Surrogate-model predictions

| crystal | theory | remark | work of separation [J/m²] |
|---|---|---|---|
| Fm-3m Co2MnAl(100) on P-3m1 TiS2(0001) | estimated r2SCAN+rVV10 | this method failed a lab check: work of separation | 2.2 |
| tetragonal IrO$_{2}$ (100)/tetragonal TaNi$_{2}$ (110) junction | estimated r2SCAN+rVV10 | - | 4.4 |
| cubic Fe$_{3}$Si (110)/orthorhombic Au$_{2}$O$_{3}$ (110) junction | estimated r2SCAN+rVV10 | this method failed a lab check: work of separation | 4.9 |
| tetragonal ZrS (001)/tetragonal Pd$_{4}$Se (001) junction | estimated r2SCAN+rVV10 | - | 2.5 |